Estimates, from a fitted model

For each compound: ML-estimated band gap [eV]; ML-estimated thermal conductivity [W/m·K]; ML-estimated atomic volume [Å³]; ML-estimated Debye temperature [K]; ML-estimated energy of formation [eV/atom]
Cl0.99Br0.01: 3.26, 1.15, 28.4, 150, -0.16
Hg3Si(PSe4)2: 1.91, 0.55, 26.2, 160, -0.30
Ba2As0.8Bi1.2S5: 1.61, 0.55, 27.7, 210, -1.25
SSb (#14): 1.38, 1.52, 25.9, 190, -0.26
HgSc2Se4: 1.01, 1.34, 24.9, 200, -1.41
Cu0.75Ag0.2Cr0.01In0.99Te2: 0.94, 1.86, 30.3, 180, -0.31
Ca0.94Mg0.06Te (#225): 3.69, 3.72, 31.6, 240, -1.84
NaHoSe2: 3.11, 2.72, 25.3, 250, -1.92
Cd3AsS3.92Se0.08I: 2.44, 0.63, 25.5, 190, -0.55
Mg0.52Mn0.48GeN2: 2.81, 12.4, 11.95, 570, -0.61
Ba2ScAsO6: 4.29, 5.1, 13.17, 530, -3.01
Zn0.95S0.99Ga0.05P0.01: 3.46, 8.9, 19.81, 340, -1.04
ZnIn2Te0.23Se3.77: 1.79, 2.23, 27.2, 210, -0.70
GaSbSe0.3: 0.73, 2.89, 27.4, 250, -0.30
GaN0.54As0.46: 1.36, 14.3, 16.00, 430, -0.41
HfSiTe4: 0.79, 1.08, 29.5, 180, -0.59
Al0.99Ga0.01N: 6.10, 91, 10.42, 960, -1.63
Al2Si0.75Ge0.25O5: 8.30, 7.0, 10.22, 810, -3.26
CsTb0.25Gd0.75HgSe3: 2.37, 0.52, 31.0, 150, -1.39
La2CdS2Se2: 2.27, 1.46, 26.8, 220, -1.93
Ba0.04Zn0.96Se: 2.66, 5.8, 23.2, 270, -0.90
BaV2S0.25Se0.75O8: 2.36, 1.39, 14.14, 320, -2.31
Ga1.41Fe0.59O3: 2.70, 7.8, 10.24, 590, -2.06
CsMgH3: 4.31, 2.99, 17.46, 290, -0.35
RhAlB14: 1.77, 29.4, 7.82, 990, -0.15
Ba3InIO4 (#140): 3.57, 1.34, 22.2, 230, -2.57
YCd4P12: 1.29, 2.06, 21.1, 320, -0.32
GaAs0.92P0.08: 1.48, 15.1, 22.5, 350, -0.42
SrYAgS3: 2.73, 1.35, 22.8, 280, -1.86
TmB0.25Dy0.75O3: 5.68, 2.45, 13.07, 410, -3.80
CuSnPS: 1.21, 2.81, 20.7, 290, -0.29
RbMgSb: 1.00, 3.01, 33.7, 220, -0.67